Calculated results with some random noise added

Crystal & System & Method & Triple donor level (+3/+2) below E_c [eV] \\
\hline
baddeleyite-type hafnium(IV) oxide & (Zr_Hf–Cu_i) defect complex & approximate HSE06 & 5.48 \\